LaRb3Ag2Bi2 (No. 6) was studied in ML-r2SCAN+rVV10 shifted to the HSE06 gap, where its birefringence Δn at 589 nm equals 1.48. the Fd-3m Mg2GeO4(110)/Fd-3m Ge(111) interface was studied in ML-r2SCAN+rVV10 with HSE06 band edges, where its CBM of Mg2GeO4 relative to Ge equals 1.02 eV.